Approximate values from a learned model for known or invented materials

[ML-r²SCAN+rVV10] IrPdSe4 (P2/m, no. 10): volume = 20 Å³/atom
[ML-r²SCAN, of the electrons alone, at long wavelengths] B3SbTe6 (C2, no. 5): birefringence = 0.93
[ML-DFT-r2SCAN] Pd5Cu (Pmmm): plasmonic quality −ε1/ε2 at 633 nm = 0.8
[ML-r²SCAN shifted to the HSE06 gap] ClNa2O2 (C2/m, no. 12): estimated onset above band gap = 0.25 eV